Within ML-r2SCAN+rVV10, glassy As9Ge43Sb48 (remark: a learned potential made the glass) is found to have a density (d) of 5.74 g/cm^3.
LaNb3O9 in P-6c2 was studied in ML-DFT-HSE06, where its estimated E_gap equals 4.15 eV.
Within ML-DFT-r2SCAN, Sr2HVSe4·2H2O in P21/c is found to have an estimated E_gap of 1.18 eV.
the tetragonal Ba2ZrO4(110)/rhombohedral Al2O3(01-12) interface was studied in ML-r2SCAN+rVV10 with HSE06 band edges, where its band offset VBM(Ba2ZrO4) − VBM(Al2O3) equals 0.88 eV.
The (102) surface of Ba2SrAl9Si6B3 in P4mm was studied in ML-DFT-r2SCAN, where its vacuum work function equals 3.63 eV.
Within ML-DFT-HSE06, a Si_{Ga} center in CdGa4Sb4Te in R3m (remark: further charges may be stable) is found to have an ε(+1/0) − Ev of 0.77 eV.
Within ML-r2SCAN+rVV10 with HSE06 band edges, TiO2(100) [P42/mnm] with a hexagonal Pt2Si3(0001) overlayer (remark: this method failed a lab check) is found to have a Schottky barrier to the conduction band of 0.47 eV.
Within ML-r2SCAN with HSE06 band edges, Se on Ca's site in Ca8TeSe7 in F-43m (in the growth that favours it most) (remark: further charges may be stable) is found to have a midgap formation energy of 2.21 eV.